Estimates, from a fitted model

Columns: ML-estimated effective electron mass [m_e]; ML-estimated energy gap [electron volts]; ML-estimated energy of formation [eV/atom]; ML-estimated volume per atom [Å³ per atom]; ML-estimated linear expansion coefficient [10⁻⁶/K]
Pt3N2: 0.49 0.66 0.31 12.43 5.1
platinum dibromide: 1.0 1.9 -0.32 27.1 24.2
Cd0.69Cu0.46In1.7Sn0.15O4: 0.40 2.5 -1.64 12.70 9.4
Se5S: 0.36 2.0 0.01 27.0 30.6
CsPrTe2: 0.47 2.3 -1.63 41.2 18.2
Pr2Lu4Hf2S2O11: 0.9 3.7 -3.66 14.88 8.5
Na3CrS3: 1.8 1.8 -1.17 21.5 25.1
BiClSe: 0.38 1.5 -0.67 27.4 20.4
Rb0.9K0.1Br: 0.39 6.9 -2.02 40.6 39.5